Formula; Functional; Electron barrier height [eV]
Ir(111) on a Sn-terminated CaSnO3(010) (orthorhombic perovskite type) substrate; ML-r2SCAN+rVV10 with HSE06 band edges; 1.80
Ni(111) on an Y2Si2O7(111) (thortveitite type) substrate; ML-r2SCAN+rVV10 with HSE06 band edges; 2.54
Pd(001) on a LiCl(001) (rock salt type) substrate; ML-r2SCAN+rVV10 with HSE06 band edges; 4.10
Re(0001) on BeO(11−20) (wurtzite structure); ML-r2SCAN+rVV10 with HSE06 band edges; 5.18
W(110) on a SnO2(110) (rutile type) substrate; ML-r2SCAN+rVV10 with HSE06 band edges; -0.35
Pt3Sn(111) on a Sr-terminated SrHfO3(010) (orthorhombic perovskite type) substrate; ML-r2SCAN+rVV10 with HSE06 band edges; 2.96
Cu3Au(111) on a MgSiN2(010) (β-NaFeO2 type) substrate; ML-r2SCAN+rVV10 with HSE06 band edges; 3.07
Ir(111) on a BaO-terminated BaZrO3(001) (cubic perovskite type) substrate; ML-r2SCAN+rVV10 with HSE06 band edges; 2.52
Al3Sc(111) on an Al2O3(100) (β-gallia structure) substrate; ML-r2SCAN+rVV10 with HSE06 band edges; 2.57
Os(0001) on a LaAlO3(11−20) (rhombohedral perovskite type) substrate; ML-r2SCAN+rVV10 with HSE06 band edges; 1.89
Be(0001) on a ZrO2(111) (baddeleyite structure) substrate; ML-r2SCAN+rVV10 with HSE06 band edges; 1.30
CuAu(101) on a MgF2(110) (rutile type) substrate; ML-r2SCAN+rVV10 with HSE06 band edges; 3.19
Cr(110) on a Li2CO3(001) (zabuyelite type) substrate; ML-r2SCAN+rVV10 with HSE06 band edges; 3.15
Co(0001) on a ZnF2(100) (rutile type) substrate; ML-r2SCAN+rVV10 with HSE06 band edges; 1.90
CuAu(101) on a MgWO4(010) (wolframite type) substrate; ML-r2SCAN+rVV10 with HSE06 band edges; 1.23
Rh(001) on YAlO3(001) (orthorhombic perovskite structure); ML-r2SCAN+rVV10 with HSE06 band edges; 3.89